{"compound": "amorphous Ag51Ga26Nb16Sn7 oxide", "method": "ML-r2SCAN+rVV10", "remark": "a learned potential made the glass", "ΔE_form [eV/atom]": -1.64}
{"compound": "monoclinic bismuth indium hafnium oxide (BiInHf2O8)", "space_group": "P2, #3", "system": "(110) facet, from the bulk band edges", "method": "ML-HSE06", "E_vac − E_VBM [eV]": 8.28}
{"compound": "trigonal BiMgSbTeO8", "space_group": "P3m1, #156", "system": "O monovacancy (V_O)", "method": "ML-DD-RSH-CAM", "remark": "further charges may be stable", "charge-state transition level (0/1+) referenced to the VBM [eV]": 2.35}
{"compound": "tetragonal intermetallic Nb5Hg2Mg", "space_group": "I4/mmm, #139", "system": "(104) facet", "method": "ML-r²SCAN", "work function Φ [eV]": 4.05}
{"compound": "Pd5Re2Sn", "space_group": "I4/mmm", "system": "(116) surface", "method": "ML-r²SCAN", "specific surface energy [J m⁻²]": 1.66}
{"compound": "Pr0.8Sn0.2O1.6/1L-MoSe2 stack", "method": "ML-r2SCAN with hybrid band edges", "remark": "a learned potential made the glass; this method failed a lab check; 4f levels left out", "electron injection barrier [eV]": 2.51}
{"compound": "rhombohedral cesium indium sulfide (CsInS2)", "space_group": "R-3m, #166", "system": "(10-14) facet, from the bulk band edges", "method": "ML-r²SCAN", "E_vac − E_VBM [eV]": 4.74}
{"compound": "NiMg5", "space_group": "I4/mcm", "system": "(110) surface", "method": "ML-r²SCAN", "work function Φ [eV]": 3.55}